Properties predicted by machine learning for known or invented materials

Task: estimate the ML-r²SCAN result for ZrNi3 on F-terminated diamond(001).
Answer: interface energy -2.1 J/m²

Task: estimate the ML-r²SCAN+rVV10 result for InY2N in Cmcm, No. 63.
Answer: shear modulus 58 GPa

Task: estimate the ML-r²SCAN+U result for Ti6BaO12 in P-1, No. 2.
Answer: shear modulus 55 GPa

Task: estimate the ML-r²SCAN result for silver indium diphosphate in P21/c, No. 14.
Answer: static dielectric constant 8

Q: What does ML-r²SCAN with HSE06 band edges give for the InGaP2(001)–Hf5Si3 interface (remark: this method failed a lab check)?
A: The electron barrier is 0.8 eV.

Task: estimate the ML-r²SCAN result for Ta0.37La0.34Nb0.29O2.16 glass (remark: a learned potential made the glass).
Answer: static dielectric constant 21

Q: What does ML-r²SCAN give for SnAlPa in Cmcm, No. 63?
A: The shear modulus is 53 GPa.

Q: What does ML-RPBE give for Nb3N2 (001) in I4/mmm, No. 139?
A: The adsorption energy of C by RPBE is 2.9 eV.

Q: What does ML-BEEF-vdW, on RPBE's structures give for the (10-10) surface of Ta3Se4 in P63/m?
A: The adsorption energy of CO by BEEF-vdW is -2.3 eV.

Q: What does ML-r²SCAN+D3 give for As19Ga19Ge14Se48 glass (remark: a learned potential made the glass)?
A: The formation energy is -0.3 eV/atom.

Task: estimate the ML-r²SCAN result for Ca3PN (121) in Pnma, No. 62 (from the bulk band edges).
Answer: ionization energy 1.9 eV

Q: What does ML-r²SCAN+rVV10 with HSE06 band edges give for the point defect Cl(Te) in Ba2GeTe2Se2 in P21/m, No. 11 (remark: further charges may be stable)?
A: The transition level above valence band (0/-1) is 0.8 eV.

Task: estimate the ML-r²SCAN+rVV10 result for amorphous Hf71Si20Y9 oxynitride with 20% N (remark: a learned potential made the glass).
Answer: density 8.0 g/cm³

Q: What does ML-r²SCAN give for GaAl4B3Se9O3 in P-1, No. 2?
A: The static dielectric constant is 7.

Task: estimate the ML-r²SCAN result for the ZnTi/ZrO2 interface, with 2 O/nm² at the interface (remark: a learned potential made the glass).
Answer: unrelaxed work of separation 3.7 J/m²

Q: What does ML-r²SCAN give for ZnBe2Na3P3 in Cmcm, No. 63?
A: The shear modulus is 35 GPa.

Task: estimate the ML-r²SCAN+rVV10 result for rock-salt NdTe(100)/tetragonal CdSiAs2(110) (remark: this method failed a lab check).
Answer: work of separation 1.0 J/m²

Task: estimate the ML-r²SCAN+rVV10 result for Fm-3m Na2Se(110) on P21/c Sr2B2O5(001) (remark: this method failed a lab check).
Answer: work of separation 0.8 J/m²

Q: What does ML-r²SCAN with HSE06's shift give for B0.59Zr0.22La0.19OxNy glass (N/(N+O) = 0.31) (remark: a learned potential made the glass; this method failed a lab check)?
A: The predicted Tauc gap is 4.1 eV.

Q: What does ML-r²SCAN+rVV10 with HSE06 band edges give for the point defect Te(i) in molybdenum ditelluride in R3m, No. 160 (at the defect's most favorable μ limit) (remark: further charges may be stable)?
A: The formation energy with Fermi level in mid gap is 3.9 eV.

Task: estimate the ML-HSE result for ZnRh4Ni3 in Pbca, No. 61.
Answer: predicted band gap 0.0 eV

Q: What does ML-r²SCAN with hybrid band edges give for InGaAs2 covered by La0.6Si0.4O1.7 (remark: a learned potential made the glass; this method failed a lab check)?
A: The electron barrier is 3.4 eV.

Task: estimate the ML-r²SCAN result for NaCaSnSb in P212121 (temperature: 300).
Answer: mean lattice thermal conductivity with one isotope of each element at 300 K by the Boltzmann equation in r2SCAN 1.0 W/(m K)

Task: estimate the ML-r²SCAN+rVV10 result for Na2B2Se7 in C2/c, No. 15 (remark: without LO-TO splitting).
Answer: highest zone-center phonon frequency 621 cm-1